a HfGe₂ contact to AlGaN₂(0001) was studied in ML-r2SCAN with HSE06 band edges (remark: this method failed a lab check), where its electron barrier height equals 1.15 eV.
Within ML-r2SCAN with HSE06's shift, glassy Ta₂₀Te₇₁S₉ (remark: a learned potential made the glass; this method failed a lab check) is found to have a predicted E_Tauc of 0.94 eV.
Within ML-r2SCAN, GaCuCaSr(015) (Amm2, no. 38) is found to have a WF of 2.81 eV.
Within ML-r2SCAN+rVV10, C₁₀H₁₄N₃O₈P (P2₁/m, no. 11) is found to have a direction-averaged phonon thermal conductivity of the isotopically pure crystal at room temperature from the Boltzmann transport equation with r2SCAN of 1.52 W m-1 K-1.